Estimates for ideal, clean interfaces

tetragonal Dy₂O₂Te(101) on an orthorhombic RuSb₂(010) substrate / surrogate r2SCAN+rVV10 / ideal work of separation (W_sep): 0.64 J m⁻²
Fm-3m Co(100) on P-6m2 InSe(0001) / surrogate r2SCAN+rVV10 (remark: this method failed a lab check: work of separation) / ideal work of separation (W_sep): 1.1 J m⁻²
tetragonal V₅Si₃(100) on a cubic SnTe(110) substrate / surrogate r2SCAN+rVV10 (remark: this method failed a lab check: work of separation) / ideal work of separation (W_sep): 2.62 J m⁻²
Pm-3m ErMg(110) on P63/mmc Tc(0001) / surrogate r2SCAN+rVV10 / ideal work of separation (W_sep): 3.43 J m⁻²
fcc Ag(111) on an orthorhombic Co₂Si(100) substrate / surrogate r2SCAN+rVV10 / ideal work of separation (W_sep): 2.47 J m⁻²
cubic FeSi(100) on a cubic ZnSe(110) substrate / surrogate r2SCAN+rVV10 / ideal work of separation (W_sep): 1.25 J m⁻²
Fm-3m Co(111) on Pnma ThS2(100) / surrogate r2SCAN+rVV10 (remark: this method failed a lab check: work of separation) / ideal work of separation (W_sep): 1.77 J m⁻²
rhombohedral ZnPtF₆(01-12) on a rhombohedral Ga₂O₃(01-12) substrate / surrogate r2SCAN+rVV10 / ideal work of separation (W_sep): 0.98 J m⁻²
Cmcm InVO4(010) on P-3m1 HfSe2(0001) / surrogate r2SCAN+rVV10 / ideal work of separation (W_sep): 0.24 J m⁻²
antiperovskite K₃AuO(100) on an orthorhombic Pb₃O₄(100) substrate / surrogate r2SCAN+rVV10 / ideal work of separation (W_sep): 0.76 J m⁻²
cubic ZrOS(100) on a tetragonal Ba₃TiS₅(001) substrate / surrogate r2SCAN+rVV10 / ideal work of separation (W_sep): 1.29 J m⁻²
Ca(111) deposited on W-terminated CuAl2-type W₂B(001) / surrogate r2SCAN+rVV10 (remark: this method has passed no lab check, and failed one on pairs that react) / separation work: 2.44 J m⁻²
R-3m Pt3Te4(0001) on R-3m RbDyO2(10-11) / surrogate r2SCAN+rVV10 (remark: this method failed a lab check: work of separation) / ideal work of separation (W_sep): 0.35 J m⁻²
P42/mnm MoO2(100) on Fm-3m Ir(111) / surrogate r2SCAN+rVV10 / ideal work of separation (W_sep): 2.28 J m⁻²
Fm-3m ZrB12(111) on P-3m1 Ti2O(0001) / surrogate r2SCAN+rVV10 / ideal work of separation (W_sep): 8.64 J m⁻²
P63/mmc Ta4AlC3(0001) on P63/mmc Tl(0001) / surrogate r2SCAN+rVV10 / ideal work of separation (W_sep): 2.22 J m⁻²
cubic LuPd(100) on a cubic TaN(100) substrate / surrogate r2SCAN+rVV10 / ideal work of separation (W_sep): 2.58 J m⁻²
bcc Li(100) on a cubic LaMg(100) substrate / surrogate r2SCAN+rVV10 / ideal work of separation (W_sep): 1.13 J m⁻²
wurtz-stannite Cu₂MgSiS₄(010) on a zircon-type GdVO₄(100) substrate / surrogate r2SCAN+rVV10 / ideal work of separation (W_sep): 0.76 J m⁻²
Hf(0001) deposited on B-terminated aluminium diboride-type TaB₂(0001) / surrogate r2SCAN+rVV10 (remark: this method has passed no lab check, and failed one on pairs that react) / separation work: 6.7 J m⁻²
anti-ThCr2Si2-type Gd₂BiO₂(101) on a triclinic CaGe₂O₅(010) substrate / surrogate r2SCAN+rVV10 (remark: this method failed a lab check: work of separation) / ideal work of separation (W_sep): 1.12 J m⁻²
Fm-3m Ni(111) on Pnma CuSbS2(100) / surrogate r2SCAN+rVV10 (remark: this method failed a lab check: work of separation) / ideal work of separation (W_sep): 2.24 J m⁻²
fluorite-type PtIn₂(111) on a cubic LaH₂(110) substrate / surrogate r2SCAN+rVV10 / ideal work of separation (W_sep): 1.53 J m⁻²
hexagonal Zn(0001) on a rhombohedral RbLuS₂(0001) substrate / surrogate r2SCAN+rVV10 (remark: this method failed a lab check: work of separation) / ideal work of separation (W_sep): 0.28 J m⁻²